These calculated values have been blurred a little, so none is exact.

Property: binding energy (positive if they attract) (between neutral defects); system: a pair made of sulfur on a lattice site and oxygen on a lattice site in cubic diamond (carbon) (remark: O_C–S_C(0) has rearranged away from the named sites); approximate HSE06 hybrid DFT value: 6.2 eV.
The approximate HSE06 hybrid DFT prediction for the binding energy (positive if they attract) (between neutral defects) of a pair made of interstitial sodium and gallium on a lattice site in diamond cubic elemental silicon (Fd-3m) is 2.03 eV.
The entry for Be on B's site next to C on N's site in h-BN (P63/mmc) records the approximate HSE06 hybrid DFT binding energy (positive if they attract) (between neutral defects) as 0.52 eV.
The approximate HSE06 hybrid DFT binding energy (positive if they attract) (between neutral defects) for a pair made of a gallium-for-silicon substitution and a boron-for-silicon substitution in 4H-carborundum (P63mc) is 0.28 eV.
We consider a pair made of a phosphorus-for-silicon substitution and a germanium-for-silicon substitution in beta-trisilicon tetranitride, for which the approximate HSE06 hybrid DFT binding energy (positive if they attract) (between neutral defects) is 0.75 eV.
In this work, the binding energy (positive if they attract) (between neutral defects) for a pair made of an yttrium-for-tin substitution and a sodium-for-tin substitution in α-tin(II) oxide (P4/nmm) at the approximate HSE06 hybrid DFT level is 0.20 eV.
If approximate HSE06 hybrid DFT is used for a pair made of a germanium monovacancy and an antimony-for-silicon substitution in zinc-blende Si0.5Ge0.5 (an ordered alloy) (remark: Sb_Si–v_Ge(0) can rearrange into a lower defect; Sb_Si–v_Ge can rearrange into a lower defect; v_Ge(0) can rearrange into a lower defect), the resulting binding energy (positive if they attract) (between neutral defects) is 2.4 eV.
Going by approximate HSE06 hybrid DFT, the binding energy (positive if they attract) (between neutral defects) for a pair made of a boron monovacancy and a carbon-for-arsenic substitution in c-boron monoarsenide should be 1.04 eV.
Question: For a pair made of interstitial hydrogen and interstitial fluorine in zinc-blende Si0.5Ge0.5 (F-43m, an ordered alloy) (remark: F_i can rearrange into a lower defect), what is the binding energy (positive if they attract) (between neutral defects) in approximate HSE06 hybrid DFT? Answer: 1.7 eV.
For reference, the approximate HSE06 hybrid DFT binding energy (positive if they attract) (between neutral defects) for a pair made of an oxygen monovacancy and an yttrium-for-lanthanum substitution in hexagonal lanthanum sesquioxide (P-3m1) is about 0.29 eV.
